ML estimates for materials that may not exist (not first-principles results)

ML-r2SCAN gives RhIr7V14Al8N2 (P4/mmm, #123) a G-modulus of 126 GPa.
ML-r2SCAN gives DyTiCu3Sb5Mo2 (Fm-3m) a G-modulus of 54 GPa.
ML-r2SCAN+rVV10 predicts that SnMg2GeP4 (I-4, #82) has a G-modulus of 32.0 GPa.
ML-r2SCAN+rVV10 predicts that Ce(SO4)2·4H2O (Fddd) has a G-modulus of 21.2 GPa.
ML-r2SCAN gives Ca2Cu4SnGe3 (P-4m2) a G-modulus of 37.0 GPa.
ML-r2SCAN+rVV10 gives BiCs3Te3 (C2/c, #15) a G-modulus of 4.46 GPa.
ML-r2SCAN+rVV10 gives Nb2Mg2O7 (C2/c, #15) a G-modulus of 31.2 GPa.
ML-r2SCAN predicts that Sr2MgPd3Ga4 (P-4m2) has a G-modulus of 20.2 GPa.